Estimates, from a fitted model

- TmBr2 (space group Fm-3m): ML-estimated formation enthalpy ~ -1.91 eV/atom

- Ru2Y: ML-estimated formation enthalpy ~ -0.29 eV/atom

- W2CuGdBrO6 (P21/c): ML-estimated volume per atom ~ 14.7 Å³/atom

- CuCl2O6: ML-estimated bandgap ~ 2.93 eV

- GdZn5In: ML-estimated volume per atom ~ 18.5 Å³/atom

- Pt2FeTe2: ML-estimated Debye characteristic temperature ~ 143 K

- Mg0.96Zn0.04SiN2: ML-estimated bandgap ~ 5.53 eV

- Pb3Ca2Rb12K2Br24: ML-estimated volume modulus ~ 13 GPa